{"formula": "amorphous Ge–Si–Se (15 at.% Ge, 33 at.% Si and 52 at.% Se)", "xc": "ML-r2SCAN+rVV10", "remark": "a learned potential made the glass", "density [g/cm³]": 3.6}
{"formula": "Cr2S3", "sg": "P21/m", "xc": "ML-r2SCAN", "static dielectric constant": 14}
{"formula": "intermetallic HfTi3Fe5Au", "sg": "Pmmm, No. 47", "xc": "ML-r2SCAN", "estimated band gap [eV]": 0.0}
{"formula": "KMnF3(100)/CdTe(110) interface", "xc": "ML-r2SCAN+rVV10 with HSE06 band edges", "valence offset (film less substrate) [eV]": -1.2}